Estimates, from a fitted model

# ML-estimated band gap [electron volts]; ML-estimated volume modulus [GPa]; ML-estimated average volume per atom [Å³]; ML-estimated formation enthalpy [eV/at.]
La$_{0.72}$Pr$_{0.24}$FeO$_3$, 2.2 168 12.20 -2.82
BrCrSb$_8$Te$_{13}$, 0.33 33.6 31.3 -0.18
Sr2Co2S2O3 [I4/mmm], 1.3 76 15.62 -1.92
ScCu$_{0.97}$Zn$_{0.03}$Ca$_{0.05}$O$_2$ [R$\bar{3}$m, #166], 3.9 146 12.83 -2.66
SnHgK$_2$S$_4$ [Pmn2$_1$, #31], 2.7 21.9 27.0 -0.89
LiMg0.9Cd0.1As, 1.5 47.2 20.0 -0.81
ScCsSe$_2$, 2.4 41.7 29.1 -1.84
Mn0.96Ni0.04Nb2O6, 2.4 151 11.64 -2.75
Na2Al2O5, 5.1 84 12.20 -2.70
Sr$_2$SiSe$_2$S$_2$, 3.2 39.0 26.0 -1.74
NbMn$_3$ZrRb$_3$P$_6$, 1.0 38.4 23.6 -0.80
RbPbI$_{2.7}$Br$_{0.3}$, 1.9 13.3 42.5 -1.06
RbPO$_{1.7}$N$_{0.3}$F$_2$, 6.2 20.7 17.04 -2.59
SiBi$_3$Sb$_9$O$_{20}$, 3.2 52 15.69 -1.56
Bi1.8Te0.2O3, 2.9 59 16.52 -1.24
Rb$_2$Ba$_{0.85}$Pb$_{0.15}$Nb$_2$Se$_{11}$, 1.4 18.7 29.8 -0.93